ML estimates for materials that may not exist (not calculations)

Calculations on Li3BaF9 in C2/c with ML-r²SCAN yield a CBM effective mass of 9 mₑ.
With ML-r²SCAN, we obtain for Hf₄AgAsN₂ in P31m, No. 157 an ωp of 3.0 eV.